Estimates, from a fitted model

Table. ML-estimated band gap energy [eV].
CaLi6O4 6.70
CoGe3O7 3.28
Sr3Dy2Ag2S2O5 2.82
K0.03Na0.97LaS3 2.61
RbAuI4 (C2/c) 1.30
Cs4Sb9S9 1.67
CdBi0.97Sb0.03ClO2 3.07
KLi2P 1.87
CaMn3S12Ti4 0.65
Cs4K3Ga3Sn6Se20 2.07
AgRuTaO5 1.52
Zn3Nb2Se9 1.48
Ba2MnN4 0.89
As2CsTa 0.85
Cs0.98Rb0.02PrAs4O12 4.45
Cd2As3Cl 1.54
CoC3O3 3.64
CaIr0.88Pt0.12O3 0.24
Pb0.89Sr0.11S 0.98
C9.85N0.15H8 3.38
Al4SSe11Zn6 3.13
Mg5S4Se 4.89
LiCdB0.3Dy0.7O3 3.71
In1.96Zn0.04O3 3.48
orthorhombic La5Fe3.798Cu2.532O4S7 (Imma, orthorhombic) 1.05
Zn0.5Cd0.5O 2.72
Mn(BiS2)2 0.82
Ce0.85La0.15ErS3 1.42
Cs3Al0.04Ga0.96P2 1.41
NaFeW2O7.85Se0.15 2.13
Cr2FeS3.54Se0.46 0.82
K2TlBr5 2.37